Machine-learning estimates, not calculations

[ML-HSE06] alpha-BeO, K on Be's site next to interstitial H: reaction energy gain for K_Be(-1) + H_i(-1) → K_Be–H_i(-2) = -0.27 eV
[surrogate HSE06] hafnon (hafnium silicate), complex of germanium on the hafnium site and the vanadium interstitial: pair binding energy (n-type limit, E_F = E_c, > 0 is attractive) = 0.25 eV
[ML-estimated r2SCAN] rock-salt TiC, Bi_C with a neighbouring V_C: long-range migration barrier = 5.65 eV
[ML-HSE06] wurtzite GaN, N_i interstitial beside Hf substituting for Ga: association energy for Hf_Ga(+1) + N_i(+1) → Hf_Ga–N_i(+2) = -0.49 eV
[ML-HSE06] SiGe, ordered as zinc blende (the real alloy is random), Co_i-O_i pair: binding energy for all-neutral constituents = 0.37 eV
[ML-r2SCAN] GaP, diffusing Au interstitials in the +1 charge state, zinc-blende: diffusion barrier = 0.55 eV
[ML-HSE06] bulk 2H-WSe2, fluorine in place of one selenium atom next to zirconium replacing a tungsten atom: stabilization energy of the pair in F_Se(+1) + Zr_W(-2) → F_Se–Zr_W(-1) = 1.78 eV
[estimated HSE06] ferroelectric orthorhombic HfO2, La on Hf's site next to a vacancy of Hf (remark: shallow levels aren't counted): (-2/-3) level measured from the valence band maximum = 1.99 eV
[surrogate HSE06] rutile GeO2, F on O's site next to interstitial Li (remark: shallow levels aren't counted): transition level for +2/0 relative to the VBM = 3.65 eV
[estimated r2SCAN] rhombohedral LiTaO3, Co in interstitial configuration carrying total charge +2: hopping barrier for long-range diffusion = 1.8 eV
[surrogate HSE06] corundum (Al2O3), Y on the Al sublattice adjacent to one Sr atom in place of a host Al atom: binding energy when E_F lies at mid-gap = 0.14 eV
[surrogate HSE06] α-quartz SiO2, H interstitial beside Sc replacing a Si atom (remark: shallow levels aren't counted): charge transition level (0/-2) below the conduction band minimum = 1.43 eV
[ML-r2SCAN] CaF2 [Fm-3m], interstitial Si atom, q = -2, fluorite-type: long-range migration barrier = 1.03 eV
[estimated r2SCAN] SnO [P4/nmm], 0 state of Pd in interstitial configuration, tetragonal: hopping barrier for long-range diffusion = 0.63 eV
[estimated HSE06] monoclinic ZrO2, substitutional Nb on the Zr sublattice paired with W replacing a Zr atom: binding energy (positive if they attract) (Nb_Zr(-1) + W_Zr(0) → Nb_Zr–W_Zr(-1)) = 0.1 eV
[ML-estimated HSE06] silicon, interstitial Be next to interstitial N (remark: shallow levels aren't counted): +1/-1 ionization level above the VBM = 1.03 eV